Estimates, from a fitted model

# ML-estimated lattice constant a [Angstrom]; ML-estimated highest Γ-point phonon frequency [cm⁻¹]; ML-estimated volume per atom [Å³/atom]; ML-estimated total thermal conductivity [W m⁻¹ K⁻¹]; ML-estimated Debye temperature [K]
CaAl8Zn4 [#139]: 8.16 340 17.5 39.4 433
La2O2CN2 [#164]: 3.997 2000 16.2 4.42 285
Cd2CuGa [P63/mmc]: 4.718 200 18.0 67 240
NbMoSe [#129]: 3.507 300 17.7 10.3 284
Yb2Ge2Rh [#139]: 6.81 240 19.7 6.7 232
Mg1.9Li0.1Ge0.9Sn0.1 [#225]: 7.19 290 22 3.18 448
FePd2 [Fd-3m]: 4.251 240 14.1 63 313
Pd5CdS [P4/mmm]: 3.942 280 15.6 29.2 256